Machine-learning estimates, not calculations

## B2 TiTc (111)/cubic DyH2 (111)
ML-r²SCAN+rVV10 results
work of separation: 2.73 J/m^2

## cubic AcH2 (110)/spinel ZnCr2O4 (110)
ML-r²SCAN+rVV10 results
remark: this method failed a lab check: work of separation
work of separation: 2.55 J/m^2

## C15 MgCu2 (111)/trigonal MgBr2 (0001)
ML-r²SCAN+rVV10 results
remark: this method failed a lab check: work of separation
work of separation: 0.29 J/m^2

## cubic ScB12 (110)/rhombohedral Fe2O3 (01-12)
ML-r²SCAN+rVV10 results
remark: this method failed a lab check: work of separation
work of separation: 2.59 J/m^2

## hexagonal Zr (10-11)/tetragonal CoPt (100)
ML-r²SCAN+rVV10 results
work of separation: 4.99 J/m^2

## Sr(001) on ZrO2(001) (baddeleyite structure)
ML-r²SCAN+rVV10 results
remark: this method failed a lab check: a work of adhesion's change between two substrates
work of separation: 1.35 J/m^2

## tetragonal WSi2 (001)/orthorhombic Hf3AlN (001)
ML-r²SCAN+rVV10 results
work of separation: 3.65 J/m^2

## cubic ScPt3 (111)/TaN (10-10) [P-6m2]
ML-r²SCAN+rVV10 results
work of separation: 2.32 J/m^2

## tetragonal Sn (101)/α2-Ti3Al (10-10)
ML-r²SCAN+rVV10 results
work of separation: 2.92 J/m^2

## Nb (110) on Si-terminated Mo5Si3 (110)
ML-r²SCAN+rVV10 results
remark: this method has passed no lab check, and failed one on pairs that react
work of separation: 4.24 J/m^2

## rhombohedral HgIn (01-12)/monoclinic PbTi3O7 (001)
ML-r²SCAN+rVV10 results
remark: this method failed a lab check: work of separation
work of separation: 0.69 J/m^2

## orthorhombic CuTe (001)/B2 YAg (110)
ML-r²SCAN+rVV10 results
work of separation: 1.42 J/m^2